Estimated by a model fitted to DFT

formula  theory  remark  work of separation (WoS) [J/m2]
Pnma Cr3C2(100) on I4/mcm W2B(101)  ML-predicted r²SCAN+rVV10  -  5.71
film of LaH2 (111) on GaGeTe (0001)  ML-predicted r²SCAN+rVV10  this method failed a lab check: work of separation  0.96